Estimates, from a fitted model

Columns: ML-estimated fundamental gap [eV]; ML-estimated melting point T_m [K]
Al0.05Ge0.95 | 0.61, 870
TlGaS3 (#9) | 2.33, 910
Na2TiWO6 | 3.09, 1500
Cu1.88Zn0.12V2O7 (#15) | 2.14, 1200
Ta11(NiO6)5 | 3.50, 2100
NaAsS3I2O13 | 2.99, 670
Na2Mg2Si4O11 (P-1) | 7.57, 1500
Cu2CdGe0.42Sn0.58Se4 | 1.02, 1000
Cs0.9Rb0.1Sb2S4 (#2) | 2.02, 800
Cs2BaAs2O7 (#14) | 4.88, 1200
GePtSe3 | 1.42, 1100
C3H6I3N4OP3 | 3.10, 500
NaIn0.6W1.4O6 (#227) | 3.95, 1200
BaCo2Si3Se10 | 1.59, 1200
YbPrS3 | 1.74, 1800
K0.02Rb1.98PtI6O18 | 2.40, 720